ML-HSE06 hybrid DFT predicts that a (010)-oriented surface of Mg2CoP2O8 (P2_1/c, monoclinic) (from the bulk band edges) has an ionization potential of 7.6 eV.